Compound & Symmetry & System & Functional & Remark & Transition level below conduction band (0/-1) [eV] \\
\hline
Sr7Hf(BO3)6 & R-3 & Nb on Hf's site & ML-DFT-HSE06 & further charges may be stable & 1.9 \\